Rough figures, taken from calculations and perturbed at random

Crystal  Symmetry  System  Theory  Remark  Result
HfZrO4  Pc  W on Hf's site next to a vacancy of Zr, an ordered alloy  approximate HSE  some electrons of W_Hf–v_Zr(-8) may be the host's own; W_Hf–v_Zr(-8) may not be converged; the host may rearrange around W_Hf–v_Zr(-8); some electrons of W_Hf(-4) may be the host's own; v_Zr can rearrange into a lower defect; a level of W_Hf–v_Zr may be missing  pair binding energy for (W_Hf-V_Zr)^{-8} from W_Hf^{-4} + V_Zr^{-4} (positive = bound) -1.2 eV
gallium nitride (GaN)  -  P at the N position next to a vacancy on the Ga sublattice  approximate HSE  P_N–v_Ga can rearrange into a lower defect  pair binding energy for (P_N-V_Ga)^{-1} from P_N^{0} + V_Ga^{-1} (positive = bound) 2.53 eV
SiC  P63mc  Te migration by the vacancy mechanism, 4H, on Si's site, paired with a vacancy of Si, charge +1, unpaired electrons: 1  approximate r²SCAN  -  E_mig within the (0 0 1) plane 5.09 eV
zincblende BN  F-43m, no. 216  Pt diffusing interstitially, neutral  approximate r²SCAN  -  E_m (3D) 4.23 eV
α-Al2O3  R-3c, no. 167  C at the O position next to F at the O position  approximate HSE  -  E(+3/+2) - E_VBM 2.79 eV
gallium arsenide (GaAs)  -  In at the Ga position next to Te at the As position  approximate HSE  -  pair binding energy for (In_Ga-Te_As)^{+1} from In_Ga^{0} + Te_As^{+1} (positive = bound) -0.07 eV
monoclinic HfO2  P21/c  La on Hf's site next to W on Hf's site  approximate HSE  the host may rearrange around La_Hf(+2)  pair binding energy for Fermi level at the host's own trapped hole's level (positive = bound) 0.24 eV
beta-Ga2O3  C2/m, no. 12  C at the O position next to Zn at the Ga position  approximate HSE  -  pair binding energy for (C_O-Zn_Ga)^{0} from C_O^{+1} + Zn_Ga^{-1} (positive = bound) 0.47 eV
Si  -  C at a substitutional site next to P at a substitutional site  approximate HSE  -  E(+1/0) - E_VBM 0.43 eV
monoclinic ZrO2  -  C at the O position next to Ca at the Zr position  approximate HSE  the host may rearrange around C_O–Ca_Zr(+2); the host may rearrange around C_O–Ca_Zr(+1)  E(+2/+1) - E_VBM 3.14 eV
MgO  Fm-3m  Sc on Mg's site next to Sc on Mg's site  approximate HSE  -  E(+2/+1) - E_VBM 5.1 eV
alpha-quartz SiO2  -  interstitial Cu  approximate HSE  -  E(+2/+1) - E_VBM 1.49 eV